Surrogate-model predictions

Compound; Method; Remark; Work of separation [J/m²]
P21/c Pd7Se2(001) on P4/mmm FePt(001); estimated r2SCAN+rVV10; -; 3.69
P3121 GeO2(01-11) covered by P4/mmm NbIr(101); estimated r2SCAN+rVV10; this method failed a lab check: work of separation; 2.87
P63/mmc ZrNi3(0001) covered by Fm-3m Al(111); estimated r2SCAN+rVV10; -; 3.57
P6322 Ni3N(0001) on Fm-3m HoS(100); estimated r2SCAN+rVV10; -; 2.47
Pmmn Cu3Ge(001) covered by R32 Ni3S2(10-11); estimated r2SCAN+rVV10; -; 1.58
I-4 ZnIn2Se4(100) covered by Fm-3m LaS(100); estimated r2SCAN+rVV10; this method failed a lab check: work of separation; 1.15
P-6m2 NbN(10-11) covered by Pm-3m YPd3(111); estimated r2SCAN+rVV10; -; 3.25
Im-3m Cr(111) covered by I4/mmm ZrH2(101); estimated r2SCAN+rVV10; -; 2.56
P63/mmc YCuO2(11-22) covered by R-3m KSmS2(10-14); estimated r2SCAN+rVV10; -; 0.99
Pm-3m Ti3AlN(110) covered by P6222 NbSi2(10-10); estimated r2SCAN+rVV10; -; 4.36
C2/m TiO(20-1) covered by P42/mnm RuO2(110); estimated r2SCAN+rVV10; -; 3.87
P63/mmc La(0001) covered by Fddd TiSi2(111); estimated r2SCAN+rVV10; -; 2.7
P63/m Ti3Se4(10-10) on Fd-3m Y2Ti2O7(110); estimated r2SCAN+rVV10; this method failed a lab check: work of separation; 1.44
Fm-3m Fe3Al(110) on Pnma LaScO3(001); estimated r2SCAN+rVV10; this method failed a lab check: work of separation; 1.81
Fd-3m YNi2(111) on R-3m La2GeI2(0001); estimated r2SCAN+rVV10; this method failed a lab check: work of separation; 0.96
P-421c Pd4S(100) on R-3m SrCN2(01-12); estimated r2SCAN+rVV10; this method failed a lab check: work of separation; 1.16